Estimates, from a fitted model

# ML-estimated average atomic volume [Å³/atom]; ML-estimated formation enthalpy [eV per atom]
K6 Mo4 S21 U2: 26.4, -1.07
Pu2Sc9Mn3B33: 9.72, -0.75
NpGeS: 20.7, -1.29
UNi4: 13.38, -0.26
Ni2Ce0.04U0.96Zn20: 15.00, -0.17
UVS1.5N0.5: 16.47, -1.49
Fe1 Li1 O5 U1: 11.89, -2.66
PuTlCO5: 13.63, -2.09
Am2 As3 O10 (#15): 13.76, -2.29
Br2 K2 O12 U1 W1: 16.61, -1.47
Am1 Cl2 (#14): 26.6, -2.38
Pca21 Pa4SBr4: 27.0, -1.40
C20 N4 O22 U3 V4: 16.30, -1.23
H5 Hg8 N1 O8 U1 (#15): 15.67, -0.86
Eu8 Po5: 37.4, -1.35
UTi2GeAs4O15: 14.15, -2.21